Estimates, from a fitted model

# ML-estimated elastic stiffness constant C11 [GPa]; ML-estimated mean atomic volume [Å^3]
Eu<sub>0.9</sub>Sr<sub>0.1</sub>S, 120 27
cesium trifluorozincate, 80 17.1
CaHF, 110 13.2
HgIr3, 380 15.4
nickel metasilicate, 270 10.1
Fe<sub>0.8</sub>Mn<sub>0.2</sub>, 200 12.0
LaAg<sub>2</sub>As, 120 22
CeRh<sub>13</sub>, 370 14.8
Sm<sub>0.6</sub>Nd<sub>0.4</sub>VO<sub>4</sub>, 210 14.2
SrOsF<sub>6</sub>, 71 13.5
Yb0.97Eu0.03 (P63/mmc), 27 41
AlCo<sub>3</sub>, 220 11.7
Sc<sub>2</sub>Zr<sub>2</sub>O<sub>7</sub>, 340 12.0
ZnIr, 310 13.8
Cs<sub>5</sub>Zr<sub>2</sub>ZnCl<sub>15</sub>, 26 30
Na<sub>2</sub>PdF<sub>6</sub>, 58 13.0